crystal & symmetry & case & theory & remark & result \\
\hline
lithium metasilicate-structured Li2SiO3(100)–Ir(001) interface & - & - & ML-r2SCAN+rVV10 with HSE06 band edges & - & n-type Schottky barrier 3.63 eV \\
Cu3B5O9 & P212121 & - & ML-DFT (r2SCAN) & - & conduction-band effective mass 1.36 m0 \\
V2AlC on Si(001), with segregated Be & - & - & ML-r2SCAN with HSE06 band edges & this method failed a lab check & n-type Schottky barrier 0.44 eV \\
Ti (titanium) & P63/mmc & Ru at infinite dilution & ML-DFT (r2SCAN) & - & solution energy relative to the elemental solute -0.23 eV \\
ScMnB2 (201) & Pnma & - & ML-DFT (r2SCAN) & - & workfunction 3.86 eV \\
AlN (aluminium nitride) & P42/mnm & carbon substituting for aluminum & ML-hybrid DFT (HSE06) & further charges may be stable & (0/-) defect level above the top of the valence band 3.99 eV \\
Y8GeIn3O4 & R-3m & - & ML-DFT (r2SCAN) & - & estimated band-gap energy 0.00 eV \\
Sc4Sn3O12 & R-3 & - & ML-DFT (r2SCAN) & - & bulk modulus 196 GPa \\
a-B0.58Si0.42O0.717N0.662 & - & - & ML-r2SCAN with HSE06's shift & a learned potential made the glass; this method failed a lab check & estimated band gap energy by the Tauc method 4.93 eV \\
Li2AgSbS4 & I-42m & - & ML-hybrid DFT (HSE06) & - & estimated band-gap energy 2.46 eV \\
a-Sb27Te43Se30 & - & - & ML-r2SCAN+rVV10 & a learned potential made the glass & dens. 5.57 g/cm³ \\
K3FeAs2S6 & P-3m1 & - & ML-r2SCAN+U & - & bulk modulus 28.2 GPa \\
CaTi3ZnNi3 & R-3m & - & ML-DFT (r2SCAN) & - & bulk modulus 100 GPa \\
Sr7Pb3N2 (001) & Pmna & - & ML-RPBE & - & adsorption energy of CO calculated with the RPBE functional -0.91 eV \\
rhombohedral MoB2-structured MoB2(10−14)–Pd(111) interface & - & - & ML-r2SCAN+rVV10 & this method failed a lab check & work of separation 3.89 J m⁻² \\
ML WSi2N4 supported on Ag(111) & - & - & ML-r2SCAN+rVV10 & - & W_ad (unrelaxed) 0.45 J m⁻² \\
Ca7Sc9Cu6Ge14 & R3m & - & ML-DFT (r2SCAN) & - & elastic shear modulus 47.7 GPa \\
β-Al2O3/β-Al0.75In0.5Ga0.75O3 heterostructure, strained to β-Ga2O3 (−201) & - & - & an ML model of a dielectric-dependent hybrid + spin-orbit coupling & this method failed a lab check & ΔE_c (β-Al0.75In0.5Ga0.75O3 relative to β-Al2O3) -1.54 eV \\
Re(0001) on YOF(0001) (rhombohedral oxyfluoride structure) & - & - & ML-r2SCAN+rVV10 & this method failed a lab check & work of separation 0.56 J m⁻² \\
LaLuIr4 & F-43m & Ir–La antisite pair, charge: 0 & ML-DFT (r2SCAN) & - & ΔE for site exchange of a nearby atom pair 4.25 eV \\
CuC6O4N6H4 & C2/m & nitrogen vacancy migration, ion charge: 2, path: the easiest & ML-HSE06 on a learned potential's paths & - & migration energy barrier 1.04 eV \\
LaInO3/SrHfO3 on Sr0.5Ca0.5ZrO3(001) & - & - & an ML model of a dielectric-dependent hybrid + spin-orbit coupling & this method failed a lab check & ΔE_c (SrHfO3 relative to LaInO3) 0.80 eV \\
Ca2SiNi3Sn & Fm-3m & - & ML-DFT (PBEsol) & - & bulk modulus 87 GPa \\
Sr6Al10ZnRhCl & P4/mmm & - & ML-DFT (r2SCAN) & - & E_form -0.53 eV atom⁻¹ \\